amorphous Si87N13 at 2.260 g/cm³; ML-r²SCAN (remark: a learned potential made the glass); total dielectric constant (electronic + ionic): 15.9
Ga2O3-doped SnO2 glass (8.7 mol% Ga2O3); ML-r²SCAN (remark: a learned potential made the glass); total dielectric constant (electronic + ionic): 14.3
amorphous Si86La14 oxide; ML-r²SCAN (remark: a learned potential made the glass); total dielectric constant (electronic + ionic): 5.91
N49La41H10 glass (2.864 g/cc); ML-r²SCAN (remark: a learned potential made the glass); total dielectric constant (electronic + ionic): 20.0
Al2O3-doped ZnO glass (14.9 mol% Al2O3); ML-r²SCAN (remark: a learned potential made the glass); total dielectric constant (electronic + ionic): 10.9
In2O3-WO3-GeO2 glass (44.9 mol% WO3 and 10.1 mol% GeO2, balance In2O3); ML-r²SCAN (remark: a learned potential made the glass); total dielectric constant (electronic + ionic): 14.5
Se46Sb27Sn14Ge13 glass; ML-r²SCAN (remark: a learned potential made the glass); total dielectric constant (electronic + ionic): 32.8
B0.46Si0.44Al0.1O0.69N0.69 glass; ML-r²SCAN (remark: a learned potential made the glass); total dielectric constant (electronic + ionic): 5.47